InTl2Pd2 (space group P-3m1) | ML-DFT-r2SCAN | shear modulus: 22.6 GPa
PdNi4Sr2O9 (space group Pmmm) | ML-DFT-r2SCAN | shear modulus: 59 GPa